Estimated by a model fitted to DFT

ML-HSE06 gives a complex of a single Se atom replacing O and the Y-on-Hf substitution at nearest-neighbour separation in monoclinic HfO2 (space group P21/c) a binding energy (positive if they attract) (between neutral defects) of 1.63 eV.